compound, space group, system, method, remark, result
TiCr2 on β-Ga2O3(001), -, -, ML-r2SCAN with HSE06 band edges, this method failed a lab check, hole barrier 4.2 eV
CaSi2O5, Cmce, -, ML-r2SCAN meta-GGA, -, vibrational free energy (200 K) 88 meV/atom
nickel sodium fluoride NiNaF6, R-3, -, ML-r2SCAN+U and HSE06, -, electronic polarisability 8 Å³ per formula unit
VCuPd2 intermetallic, I4/mmm, neutral Vac_{Pd} defect, ML-r2SCAN meta-GGA, -, change of the net moment by a vacancy 0.18 μB
Ba6SBr2O8, I-4, -, ML-r2SCAN+rVV10, -, density 5.4 g/cm³
barium mercury selenide Ba9Hg2Se9, I4/mmm, -, ML-r2SCAN+rVV10, -, electron mass (in the ab plane) 0.6 m_e
Sr4AgSn3 intermetallic, Pmm2, -, ML-r2SCAN meta-GGA, -, volume 34 Å³/atom
BaPd4Ag2 intermetallic, I4/mmm, -, ML-r2SCAN meta-GGA, -, plasmonic quality −ε1/ε2 at 633 nm 0.1
La3Cu4Mo4O2, I4/mmm, -, ML-r2SCAN meta-GGA, -, highest plasma frequency 3.4 eV
Au2Cd5Sc2Se6S3, P3m1, evaluated at temperature T = 300 K, ML-r2SCAN meta-GGA, -, median free path (heat carriers) 4 nm
lanthanum iridium gallium silicide La2Ir4GaSi3, P-4m2, -, ML-r2SCAN meta-GGA, -, elastic constant (C66) 65 GPa
Sc4Ir3Ga intermetallic, P4/mmm, -, ML-r2SCAN meta-GGA, -, reflectance (650 nm) 59 %